Estimates for ideal, clean interfaces

When tetragonal SrMoO4(001) covered by cubic PrPt2(110) is calculated with ML-predicted r2SCAN+rVV10 (remark: this method failed a lab check: work of separation), the work of separation (WoS) is 1.3 J/m^2.
We ran ML-predicted r2SCAN+rVV10 on trigonal SrZn2As2(0001) covered by cubic HfO2(110) and found that its work of separation (WoS) is 1.2 J/m^2.
When hexagonal Re(0001) covered by tetragonal TiAl(101) is calculated with ML-predicted r2SCAN+rVV10, the work of separation (WoS) is 5.3 J/m^2.
When Pm-3m TiIr3(111) on I-42d CuBSe2(103) is calculated with ML-predicted r2SCAN+rVV10 (remark: this method failed a lab check: work of separation), the work of separation (WoS) is 1.9 J/m^2.
We ran ML-predicted r2SCAN+rVV10 on orthorhombic CoGe2(201) covered by hexagonal MoP(0001) and found that its work of separation (WoS) is 4.4 J/m^2.
We ran ML-predicted r2SCAN+rVV10 on hexagonal MoN(11-20) covered by cubic TaIr3(111) and found that its work of separation (WoS) is 4.4 J/m^2.
When tetragonal AgLaOS(001) covered by tetragonal TaRu(101) is calculated with ML-predicted r2SCAN+rVV10 (remark: this method failed a lab check: work of separation), the work of separation (WoS) is 2.3 J/m^2.
When Fm-3m Pd(111) on I-42d ZnSiAs2(100) is calculated with ML-predicted r2SCAN+rVV10 (remark: this method failed a lab check: work of separation), the work of separation (WoS) is 2.6 J/m^2.
We ran ML-predicted r2SCAN+rVV10 on Cu(111) on YPO4(100) (zircon structure) (remark: this method failed a lab check: a work of adhesion's change between two substrates) and found that its interfacial cleavage energy is 0.8 J/m^2.
When monoclinic Sr2B2O5(001) covered by cubic K(110) is calculated with ML-predicted r2SCAN+rVV10 (remark: this method failed a lab check: work of separation), the work of separation (WoS) is 0.3 J/m^2.
We ran ML-predicted r2SCAN+rVV10 on tetragonal Ni2B(101) covered by cubic Mo3Ge(100) and found that its work of separation (WoS) is 4.4 J/m^2.
We ran ML-predicted r2SCAN+rVV10 on cubic La(111) covered by hexagonal Zr5Si3(10-11) and found that its work of separation (WoS) is 2.5 J/m^2.
We ran ML-predicted r2SCAN+rVV10 on Pm-3n V3Si(100) on Pm-3m BaSnO3(100) (remark: this method failed a lab check: work of separation) and found that its work of separation (WoS) is 2.8 J/m^2.
We ran ML-predicted r2SCAN+rVV10 on Fd-3m SrPd2(100) on Cmc21 Bi2SiO5(100) (remark: this method failed a lab check: work of separation) and found that its work of separation (WoS) is 2.5 J/m^2.
We ran ML-predicted r2SCAN+rVV10 on tetragonal HfSiS(001) covered by cubic TiTc(100) and found that its work of separation (WoS) is 2.2 J/m^2.
When cubic Cs(100) covered by hexagonal WN(10-10) is calculated with ML-predicted r2SCAN+rVV10, the work of separation (WoS) is 1.1 J/m^2.